Learned estimates of DFT results.

| formula | symmetry | case | method | E_m [eV] |
|---|---|---|---|---|
| tetragonal HfScTi2N4 | P4/mmm | nitrogen vacancy hopping, path: the easiest | ML-r2SCAN on a learned potential's paths | 2.97 |
| hexagonal Ra2InAlO5 | P6_3/mmc | Ra_i diffusion, ion charge: 2, path: the easiest | ML-r2SCAN on a learned potential's paths | 0.54 |
| orthorhombic Ti9Nb6V3Ru14 | Pmmm | Ti_i diffusion, path: the easiest | ML-r2SCAN on a learned potential's paths | 0.90 |
| tetragonal Rb2PtCl4 | P4/mmm | Rb_i diffusion, ion charge: 1, path: the easiest | ML-r2SCAN+rVV10 on a learned potential's paths | 0.52 |
| rhombohedral TmGaO3 | R-3c | Tm_i diffusion, ion charge: 3, path: the easiest | ML-r2SCAN on a learned potential's paths | 1.31 |
| LaTaO4 | P21/c | O migration by the vacancy mechanism, charge: -2, path: the easiest | ML-HSE06 on a learned potential's paths | 0.47 |
| monoclinic C16H19OP | Pc | hydrogen vacancy hopping, ion charge: 2, path: the easiest | ML-HSE06 on a learned potential's paths | 0.67 |
| FrZnBP2O8 | P-1 | Fr migration by the vacancy mechanism, charge: 2, path: the easiest | ML-HSE06 on a learned potential's paths | 0.81 |
| orthorhombic Ca3Mg9Zn2 | Immm | Ca_i diffusion, path: the easiest | ML-r2SCAN on a learned potential's paths | 0.30 |
| monoclinic Sr5Si8O21 | C2/c | strontium vacancy hopping, ion charge: 2, path: the easiest | ML-HSE06 on a learned potential's paths | 1.58 |
| orthorhombic CuHgBe2AlTe5 | C222 | Cu_i diffusion, ion charge: 1, path: the easiest | ML-HSE06 on a learned potential's paths | 0.19 |
| trigonal MgSiTeO6 | P312 | Mg_i diffusion, ion charge: 2, path: the easiest | ML-r2SCAN on a learned potential's paths | 2.11 |